ML-r2SCAN meta-GGA predicts that KHf₂Sb₂N in P2₁, #4 has an E_f of -1.0 eV atom⁻¹.
ML-B3LYP gives Si₁₄Ge₂TeS₃₁ in R-3c, #167 an E_f of -0.6 eV atom⁻¹.
ML-r2SCAN meta-GGA predicts that La₃Ga₃Ge₄ in P4₂/n, #86 has an E_f of -0.7 eV atom⁻¹.
ML-r2SCAN meta-GGA gives Mg₇Bi₂S₁₀ in P-1, #2 an E_f of -1.3 eV atom⁻¹.